All results below come from a machine-learned surrogate that estimates what the named method would give; none is a calculation or measurement. Some random noise has been added.

In the ML-DFT-HSE06 description of a pair of adjacent defects in single-layer WS₂ comprising one O atom in place of a host S atom and Si at a site normally held by S, the binding energy (separated minus paired, all defects neutral) is 0.30 eV.
Property: binding energy of the complex for neutral pair from neutral constituents (energy cost of separating the pair); system: the Fe_i–Na_i center in diamond-cubic germanium (Fd-3m); ML-DFT-HSE06 value: 1.1 eV.
Checked the ML-r2SCAN+rVV10 relaxed film-substrate work of separation for Ta(110) in contact with Al-terminated 211 MAX-type Ti₂AlN(0001) across an interface containing O at a coverage of 0.20 ML (remark: this method has passed no lab check, and failed one on pairs that react) and got 3.1 J/m².
What does ML-DFT-r2SCAN give for the dopant segregation energy (positive if the dopant prefers the semiconductor interior to every interface site) of an extra Pt atom between lattice sites where Sr₅Ge₃ (relaxed from COD 8101451) meets Si(110) (remark: an idealized interface)? about -2.9 eV.
In the case of a vacancy with one Se and one B on neighbouring lattice sites in diamond-cubic Ge (remark: all defects neutral), the cumulative binding energy from ML-DFT-HSE06 is 2.2 eV.
Turning to interstitial Cu next to interstitial W in Cu2O (Pn-3m), the ML-DFT-HSE06 binding energy of the complex for neutral defects (energy cost of separating the pair) amounts to 1.59 eV.
The ML-r2SCAN+rVV10 result for the relaxed interfacial work of separation of B-terminated aluminium diboride-type TiB₂(0001) coated with Pt(111), with S at an areal density of 3.6 nm^-2 at the boundary (remark: this method has passed no lab check, and failed one on pairs that react) is about 2.5 J/m².
ML-DFT-r2SCAN predicts the best-site segregation energy for a substitutional Zn atom placed at the EuSi₂-on-Si(110) interface (remark: an idealized interface) to be -2.23 eV.
Our ML-DFT-r2SCAN estimate of the interfacial work of separation for the Ag(111)-on-molybdenum disilicide-type WSi₂(001) interface carrying H impurities at 4.9e14 cm⁻² (remark: not checked against measurements) is about 1.5 J/m².
We report the ML-DFT-HSE06 interstitial trapping energy (energy before capture minus energy after, neutral charge states throughout) for the complex formed when interstitial Fe joins the N3V complex in diamond-cubic Ge (#227) as 1.9 eV.
The table lists the ML-DFT-HSE06 binding energy (positive if they attract) (between neutral defects) for a Ba_Ge-Au_i pair in Ge as 2.37 eV.
With the ML-DFT-HSE06 functional, the pairing energy (positive if bound) for neutral pair from neutral constituents for the bromine–titanium complex (Br_{O}–Ti_{i}) in bixbyite In2O3 works out to -1.2 eV.
For a system consisting of delafossite-type PtCoO₂(11-20) coated with W(110), with S at an areal density of 13.9 nm^-2 at the boundary (remark: not checked against measurements), the ML-DFT-r2SCAN work of separation after relaxation is about 1.0 J/m².
